Compound; Space group; Method; Result
Rb3Gd2ErO6; R-3m, no. 166; ML-r²SCAN; F_vib(600 K) -122 meV per atom
K2LiFeF6; Cmmm; ML-r²SCAN0; cell volume per atom 12.9 Å³/atom